Estimates from a network trained on simulations for possibly hypothetical materials:

Calculations on I-43m Li3NbO4(110) on Fd-3m La2Sn2O7(100) with ML-r²SCAN+rVV10 yield an interfacial dipole shift of 0.28 eV. Calculations on Pm-3m SrTiO3(100) on P-4m2 InGaAs2(112) [zincblende (110)] with ML-r²SCAN+rVV10 yield an interfacial dipole shift of -0.58 eV. With ML-r²SCAN+rVV10, we obtain for BaI2(101) [Pnma] covered by Pt(111) [Fm-3m] an interfacial dipole shift of 1.07 eV. With ML-r²SCAN+rVV10, we obtain for Pm-3m SrTiO3(110) on I4mm BaSrTi2O6(100) [perovskite (110)] an interfacial dipole shift of -0.03 eV. With ML-r²SCAN+rVV10, we obtain for NdSF(001) [P4/nmm] covered by In(110) [I4/mmm] an interfacial dipole shift of -0.63 eV. Calculations on Fm-3m ScSb(100) on Pna21 CdP2(100) with ML-r²SCAN+rVV10 yield an interfacial dipole shift of 0.21 eV. Calculations on RuP2(101) [Pnnm] covered by Cu(111) [Fm-3m] with ML-r²SCAN+rVV10 yield an interfacial dipole shift of -0.03 eV. With ML-r²SCAN+rVV10, we obtain for Zn2SnO4(001) [Imma] [spinel (100)] covered by Li2S(111) [Fm-3m] an interfacial dipole shift of -0.88 eV. Calculations on Fddd BaAu2P4(011) on I41/amd TaBO4(110) with ML-r²SCAN+rVV10 yield an interfacial dipole shift of -0.51 eV. Calculations on Li2AgSb(100) [F-43m] covered by RbLuS2(10-14) [R-3m] with ML-r²SCAN+rVV10 yield an interfacial dipole shift of -1.03 eV. With ML-r²SCAN+rVV10, we obtain for R-3c TeO3(11-20) on Fd-3m Ge(110) an interfacial dipole shift of 3.18 eV. Calculations on Ca3V2O8(11-2) [C2/m] covered by Sr2Sn(100) [Pnma] with ML-r²SCAN+rVV10 yield an interfacial dipole shift of -0.88 eV.